Rough figures, taken from calculations and perturbed at random

According to approximate HSE06, a nearest-neighbor pair of C substituting for Si and substitutional B on the Si sublattice in 4H-SiC has a stabilization energy of the pair in B_Si(0) + C_Si(0) + h⁺ → B_Si–C_Si(+1) of 0.85 eV.